monoclinic ZrNbTe4 (#10) by ML-r²SCAN+rVV10 → Fermi-surface rms average of vF 4.84 ×10⁵ m/s